Estimated by a model fitted to DFT

Q: What does ML-r2SCAN+rVV10 give for cubic vanadium(100) on top of cubic germanium(100) (remark: this method failed a lab check: work of separation)?
A: The interfacial work of separation is 3.27 J/m².

Task: estimate the ML-r2SCAN+rVV10 result for Pb(111) on VB(101) (CrB structure) (remark: this method has passed no lab check, and failed one on pairs that react).
Answer: interfacial work of separation 1.87 J/m²